# Estimates from a network trained on simulations (not first-principles results)

ML-DFT (r2SCAN) gives Fe3Ru3Ta2 (I-43m, cubic) an imaginary dielectric function ε_2 (interband only) at 1.5 eV of 33.
ML-DFT (r2SCAN) predicts that Ba2GeRh2 (C2/c, monoclinic) has an imaginary dielectric function ε_2 (interband only) at 1.5 eV of 20.
ML-DFT (r2SCAN) gives La3Mg2Si4Y (R-3m, rhombohedral) an imaginary dielectric function ε_2 (interband only) at 1.5 eV of 19.
ML-DFT (r2SCAN) gives HfNaSc7Si9 (Cmcm, orthorhombic) an imaginary dielectric function ε_2 (interband only) at 1.5 eV of 18.
ML-DFT (r2SCAN) gives AuIr2Sc3 (P4/mmm, tetragonal) an imaginary dielectric function ε_2 (interband only) at 1.5 eV of 21.
ML-DFT (r2SCAN) predicts that Cu3Sn2 (P4/mbm, tetragonal) has an imaginary dielectric function ε_2 (interband only) at 1.5 eV of 36.
ML-DFT (r2SCAN) predicts that NaCl-type NNp has an imaginary dielectric function ε_2 (interband only) at 1.5 eV of 11.
ML-DFT (r2SCAN) predicts that CuPd4Zr3 (R-3m, rhombohedral) has an imaginary dielectric function ε_2 (interband only) at 1.5 eV of 16.
ML-DFT (r2SCAN) predicts that Sr2Pt3Cu (R-3m) has an imaginary dielectric function ε_2 (interband only) at 1.5 eV of 25.
ML-DFT (r2SCAN) gives Hf4NiZn (P4/mmm, tetragonal) an imaginary dielectric function ε_2 (interband only) at 1.5 eV of 24.
ML-DFT (r2SCAN) predicts that GaNb4Sn (Pmc21, orthorhombic) has an imaginary dielectric function ε_2 (interband only) at 1.5 eV of 31.
ML-r²SCAN+rVV10 predicts that Eu2Ag4SnAs3 (P-4m2) has an imaginary dielectric function ε_2 (interband only) at 1.5 eV of 10.
ML-DFT (r2SCAN) gives Y2Fe14B (P42/mnm) an imaginary dielectric function ε_2 (interband only) at 1.5 eV of 26.
ML-DFT (r2SCAN) gives CuSn4Sr (P21/m, monoclinic) an imaginary dielectric function ε_2 (interband only) at 1.5 eV of 33.
ML-DFT (r2SCAN) predicts that Ta4GeC2As (P-6m2) has an imaginary dielectric function ε_2 (interband only) at 1.5 eV of 30.
ML-DFT (r2SCAN) predicts that ordered Zr1.5Ti1.5CuS6 (Pmmm, orthorhombic) has an imaginary dielectric function ε_2 (interband only) at 1.5 eV of 8.